Machine-learning estimates, not calculations

ML-DFT (r2SCAN) gives Cd diffusing interstitially in wurtzite AlN (neutral) a migration barrier of 0.49 eV.
ML-predicted hybrid DFT (HSE06) gives Co diffusing interstitially in rock-salt MgO (+2 charge state) a migration barrier of 0.6 eV.